Estimates, from a fitted model

# ML-estimated band gap [eV]; ML-estimated thermal conductivity λ [W m⁻¹ K⁻¹]; ML-estimated temperature of fusion [K]
As2Sr3 (Ia-3), 1.10 1.72 1780
TiCo0.9Zn0.1O3 (R-3), 2.20 3.35 1733
BaGe3Rb2S8, 3.18 0.76 1011
W0.94Mo0.06Se2, 1.58 26.6 1609
CsSnCl0.61Br2.39 (Pm-3m), 2.06 0.63 712
C16H28Li2S2Zn, 3.61 1.95 413
Sr0.05Ba0.95Ga2O4, 4.89 3.28 1836
ordered Si0.5Sn0.5O2, 4.93 19.6 1794
Cu0.45Ag0.45Tl0.05InTe2, 0.89 1.38 964
Mg0.6Cu0.4F2, 4.88 4.65 1341
Br5CO2Rb, 2.77 0.58 362
Eu2GeSe0.8S3.2, 1.98 1.23 1426
Sn0.75Ge0.25F4, 6.56 2.37 641
Pr4S3O4, 2.55 3.13 1902
K3GdAs2Se8, 1.64 0.76 877
Tl0.85Bi0.15SbTe3, 0.33 0.445 704
K2SrSe2, 3.21 2.40 1328
Cs2Sn0.99Ga0.04I5.96, 1.22 0.420 712
Ba1.25Ca3.75Ga4Se10, 2.49 0.86 1321
Ga2Si0.95Sn0.05PbSe6, 2.14 0.65 1060
Zn0.16Hg0.84WO4, 3.55 1.89 1130
Tl2TeSe3 (Pnma), 1.11 0.433 668
Ba1.98Sr0.02ScAgO4, 3.11 2.00 1714
Rb3As0.8P0.2, 0.71 0.56 886
KSe2Sm (R-3m), 2.96 2.56 1691
In6P4Zn, 0.91 2.24 940
LiMo9O30Rb5, 3.27 1.57 916
Zn2NCl0.1Br0.9 (Pna21), 3.16 3.54 1303
BaDy0.97Sc0.03CuTe3, 1.28 0.93 1465
OsGe1.98Si0.02 (Pnnm), 0.51 6.5 1568
Ba3Sb2, 0.81 0.95 1617
CsSn0.2Pb0.8I3, 1.51 0.250 793